Surrogate-model predictions

A Ti atom occupying a Ga site paired with an extra, interstitial Ga atom in beta-Ga2O3 in C2/m was studied in ML-predicted HSE06 (remark: shallow levels aren't counted), where its ε(+4/+3) above the valence band maximum equals 2.2 eV.